Surrogate-model predictions

Ce(111) on Ti-ended Ti2SC(0001) (211 MAX structure) / surrogate r²SCAN+rVV10 (remark: this method has passed no lab check, and failed one on pairs that react) / work of interfacial separation per unit area: 2.9 J/m^2
K<sub>2</sub>PtS<sub>2</sub>(011) [Immm] covered by MgBe<sub>2</sub>N<sub>2</sub>(10-11) [P-3m1] / surrogate r²SCAN+rVV10 / interface separation energy: 0.49 J/m^2